Machine-learning estimates, not calculations

## Im-3m W(110) on Pbca ZnSb(001)
surrogate r2SCAN+rVV10 results
remark: this method failed a lab check: work of separation
work of separation: 2.38 J/m2

## Cmcm Pd3Te2(010) on P63/mmc TiSe(10-10)
surrogate r2SCAN+rVV10 results
work of separation: 1.45 J/m2

## cubic LuMg(100) on top of tetragonal Hf₂Si(211)
surrogate r2SCAN+rVV10 results
work of separation: 2.7 J/m2

## cubic NdTe(100) on top of hexagonal Ti₂GaN(101̄0)
surrogate r2SCAN+rVV10 results
work of separation: 1.05 J/m2

## tetragonal SrNb₄O₆(001) on top of hexagonal Mo₂GaC(101̄2)
surrogate r2SCAN+rVV10 results
work of separation: 1.67 J/m2

## orthorhombic KAuO₂(001) on top of tetragonal CuInSe₂(103)
surrogate r2SCAN+rVV10 results
work of separation: 0.43 J/m2

## cubic Nb₃Sn(110) on top of cubic PbTe(110)
surrogate r2SCAN+rVV10 results
remark: this method failed a lab check: work of separation
work of separation: 2.43 J/m2

## orthorhombic CoB(210) on top of tetragonal BaWO₄(001)
surrogate r2SCAN+rVV10 results
remark: this method failed a lab check: work of separation
work of separation: 0.66 J/m2